Estimated by a model fitted to DFT

[ML-HSE06] beta-Ga2O3 (C2/m), Nb occupying one Ga site directly beside the C-on-O substitution: energy lowering upon pairing, C_O(0) + Nb_Ga(+1) → C_O–Nb_Ga(+1) = 0.51 eV
[ML-HSE06] C (Fd-3m), Mn_i interstitial beside Ag in place of one C atom: binding energy (positive if they attract) (Ag_C(-2) + Mn_i(0) → Ag_C–Mn_i(-2)) = 4.89 eV
[ML-estimated HSE06] rutile GeO2 (P42/mnm), nearest-neighbour configuration of the Cr_i defect and F occupying one O site: neutral binding energy = 0.43 eV
[estimated HSE06] diamond cubic Si, 1NN complex of an interstitial Co atom with the Pd-on-Si substitution: equilibrium binding energy at the valence band's top = 0.19 eV
[ML-estimated HSE06] corundum (Al2O3), interstitial Cu beside Ge at an Al site: pair binding energy for a Fermi level at the conduction band's bottom = 0.92 eV
[ML-HSE06] zinc-blende InP, Al on In's site next to Si on In's site: binding energy for E_F pinned at the valence band's top = -0.06 eV
[ML-estimated HSE06] 4H-SiC (P63mc), P on Si's site next to a vacancy of Si: binding energy evaluated at the conduction band's bottom = 1.92 eV
[surrogate HSE06] cassiterite (SnO2), nearest-neighbour configuration of an extra Be atom between lattice sites and Cl occupying one O site: pair binding energy at total charge +1 = -0.41 eV